Output of a DFT surrogate:

ML-HSE06+D3 run on As₂TeO₂ (R-3m) (remark: without LO-TO splitting) finished: maximum zone-center phonon frequency (no LO-TO splitting) = 583 1/cm
ML-r2SCAN run on Zr₃Nb₃InAu₄ (F-43m) (remark: without LO-TO splitting) finished: maximum zone-center phonon frequency (no LO-TO splitting) = 217 1/cm
ML-r2SCAN run on CaRh₅ (P6/mmm) (remark: without LO-TO splitting) finished: maximum zone-center phonon frequency (no LO-TO splitting) = 272 1/cm
ML-HSE06 run on Ho₂MgSiO₆ (Pmc2₁) (remark: without LO-TO splitting) finished: maximum zone-center phonon frequency (no LO-TO splitting) = 962 1/cm
ML-r2SCAN run on TbZr₉Fe₁₅P₁₃ (R-3) (remark: without LO-TO splitting) finished: maximum zone-center phonon frequency (no LO-TO splitting) = 413 1/cm
ML-HSEsol run on IrSiSe (P21/c) (remark: without LO-TO splitting) finished: maximum zone-center phonon frequency (no LO-TO splitting) = 515 1/cm
ML-r2SCAN run on Ba15Yb3Sn4F14 (P4) (remark: without LO-TO splitting) finished: maximum zone-center phonon frequency (no LO-TO splitting) = 252 1/cm
ML-r2SCAN run on ScInO3 (R-3) (remark: without LO-TO splitting) finished: maximum zone-center phonon frequency (no LO-TO splitting) = 632 1/cm
ML-r2SCAN+U run on Fr₈Cr₃GaF₂₀ (P4/mmm) (remark: without LO-TO splitting) finished: maximum zone-center phonon frequency (no LO-TO splitting) = 597 1/cm
ML-r2SCAN+rVV10 run on Sr7Ta2As6S3O4 (P1) (remark: without LO-TO splitting) finished: maximum zone-center phonon frequency (no LO-TO splitting) = 682 1/cm
ML-r2SCAN run on TaPdRh3 (Cmc21) (remark: without LO-TO splitting) finished: maximum zone-center phonon frequency (no LO-TO splitting) = 235 1/cm
ML-r2SCAN run on ZnReF₆ (R-3) (remark: without LO-TO splitting) finished: maximum zone-center phonon frequency (no LO-TO splitting) = 655 1/cm
ML-r2SCAN+rVV10 run on Mg₂HgZn₂Te₅ (R-3m) (remark: without LO-TO splitting) finished: maximum zone-center phonon frequency (no LO-TO splitting) = 261 1/cm
ML-r2SCAN run on Rb₄K₂CuSi₂O₈ (P1) (remark: without LO-TO splitting) finished: maximum zone-center phonon frequency (no LO-TO splitting) = 944 1/cm
ML-r2SCANh run on Ba₃ZnPbWO₉ (P3m1) (remark: without LO-TO splitting) finished: maximum zone-center phonon frequency (no LO-TO splitting) = 802 1/cm
ML-r2SCAN run on BaAu2In (Fm-3m) (remark: without LO-TO splitting) finished: maximum zone-center phonon frequency (no LO-TO splitting) = 126 1/cm
ML-r2SCAN run on MgMnTeO₆ (P-1) (remark: without LO-TO splitting) finished: maximum zone-center phonon frequency (no LO-TO splitting) = 745 1/cm
ML-r2SCAN+rVV10 run on La2YZr3S9 (Ibam) (remark: without LO-TO splitting) finished: maximum zone-center phonon frequency (no LO-TO splitting) = 368 1/cm
ML-r2SCAN run on NaAcS2O8 (P4/ncc) (remark: without LO-TO splitting) finished: maximum zone-center phonon frequency (no LO-TO splitting) = 1221 1/cm
ML-r2SCAN run on Mg2BiRh3S8 (R-3m) (remark: without LO-TO splitting) finished: maximum zone-center phonon frequency (no LO-TO splitting) = 374 1/cm
ML-r2SCAN run on LuBO₃ (P6₃22) (remark: without LO-TO splitting) finished: maximum zone-center phonon frequency (no LO-TO splitting) = 1305 1/cm
ML-r2SCAN+rVV10 run on Al₂Cd₃Hg₄Se₁₀ (P2₁) (remark: without LO-TO splitting) finished: maximum zone-center phonon frequency (no LO-TO splitting) = 379 1/cm
ML-r2SCAN run on Ca₂MnGe₂ (C2/m) (remark: without LO-TO splitting) finished: maximum zone-center phonon frequency (no LO-TO splitting) = 256 1/cm
ML-r2SCAN+rVV10 run on SrRh2Se4 (R-3m) (remark: without LO-TO splitting) finished: maximum zone-center phonon frequency (no LO-TO splitting) = 242 1/cm